CuBe2GaS4 (I-42m), S on Cu's site by ML-HSE06 (remark: further charges may be stable) → acceptor ionization energy (0/−) 1.45 eV
P42/nmc ZrO2(101) on F-43m InP(111)B by ML-r2SCAN+rVV10 (remark: this method failed a lab check) → work of separation 0.81 J/m²
interface of Al0.75Ga0.25As0.5625Sb0.4375 with GaAs (substrate: InP(001)) by ML-HSE06 + SOC (remark: this method failed a lab check) → conduction band offset ΔEc (positive if lower in the first layer) -0.71 eV
amorphous As19Se60Sb14S7 by ML-r2SCAN with HSE06's shift (remark: a learned potential made the glass; this method failed a lab check) → estimated optical gap E_opt from Tauc extrapolation 1.44 eV
a-Se-Ge-In (29 at.% Ge and 6 at.% In, balance Se) by ML-r2SCAN with HSE06's shift (remark: a learned potential made the glass; this method failed a lab check) → estimated optical gap E_opt from Tauc extrapolation 1.51 eV
interface of In0.1875Al0.75Ga0.0625As with InxGa1−xP (x = 0.0625) (substrate: GaAs(001)) by ML-HSE06 + SOC (remark: this method failed a lab check) → valence band offset ΔEv (positive if lower in the second layer) -0.04 eV
LaB6 (Pm-3m) by ML-r²SCAN → ρ(300 K) 7.2 μΩ·cm
a-Ge20Al19.2O44.3N16.4 by an ML model of a learned potential → mass density ρm 3.55 g/cc
interface of GaAs1−xSbx (x = 0.5) with In0.1875Al0.8125As0.625Sb0.375 (substrate: AlAs0.8125Sb0.1875(001)) by ML-HSE06 + SOC (remark: this method failed a lab check) → conduction band offset ΔEc (positive if lower in the first layer) 0.15 eV
amorphous Sn0.9Pt0.1O2 on SiGe by ML-r2SCAN with hybrid band edges (remark: a learned potential made the glass; this method failed a lab check) → conduction band offset (insulator relative to the semiconductor) -1.10 eV
Al3TbN4 (Cm) by ML-r²SCAN → clamped-ion dielectric permittivity ε(∞) 5.09
Ta2Cs5Sb3P10O40 (Cmc2_1) by ML-r²SCAN → conduction-band effective mass 1.83 m_0